Estimates, from a fitted model

For each compound: ML-estimated thermal expansion coefficient [10⁻⁶/K]; ML-estimated shear modulus [GPa]; ML-estimated polycrystalline bulk modulus [GPa]; ML-estimated heat of formation [eV/atom]
ZnTeO4 = 7.3, 73, 162, -1.38
Zr2AlS = 9.4, 67, 120, -1.16
NaBr0.7I0.3 = 42.5, 10, 19.2, -1.73
Cs2Sn4S9 = 18.2, 14, 25.1, -0.79
BaSrSn = 18.4, 15, 25.6, -0.70
tetragonal Zr1.98Hf0.02Cu (space group #139) = 9.9, 43, 107, -0.11
rhombohedral Sn2Pt17 (space group #166) = 9.4, 61, 256, -0.16
LaCoRhHf = 10.0, 34, 102, -0.56
Na2Mg2TeO6 = 16.3, 54, 92, -2.20
KEr(SO4)2 = 18.2, 24, 45.0, -2.36
FeRuSb = 11.0, 63, 155, -0.09
cubic Sr3N2 (space group #206) = 15.7, 27, 61, -0.69
CsSc(WO4)2 = 9.4, 21, 34.3, -2.63
Ga2Ge2O7 = 3.7, 56, 116, -2.07
FeRhRuCr = 10.5, 110, 213, -0.07
BaTiN2 = 10.5, 49, 104, -1.48
BaSe2O5 = 22.0, 15, 30.8, -1.67
BrF13Si2Sr3 = 20.6, 27, 58, -3.76
Zr3AlCO = 8.1, 100, 166, -1.50
CsRbBaCuBr6 = 30.1, 6.8, 15.4, -1.74
Dy2Cr3O12 = 8.3, 27, 57, -2.42
HfZnSbN3 = 6.7, 74, 124, -0.66
Ta0.8Te0.2O1.92 = 5.1, 61, 138, -2.80
ZrTa3Bi3O14 = 6.8, 61, 109, -2.53
Ti0.96Sc0.04ZrF6.5 = 1.0, 31, 55, -3.73
hexagonal Al2Si6Hg3O18 (space group #192) = 1.9, 48, 133, -2.63
MgTeO4 = 6.7, 90, 154, -1.88
TiFe2Ni = 11.5, 64, 164, -0.23
NaMgP = 22.0, 26, 42.5, -0.77
hexagonal Zr2NS (space group #194) = 8.5, 110, 187, -1.88
Ti0.73Nb0.27 = 9.3, 25, 113, -0.03
TlNi3 = 14.0, 46, 140, 0.07